Estimates from a network trained on simulations.

| Compound | Symmetry | Theory | Remark | Highest zone-center phonon frequency [cm-1] |
|---|---|---|---|---|
| Bi12MnO20 | C2/m | ML-DFT-r2SCAN | without LO-TO splitting | 678 |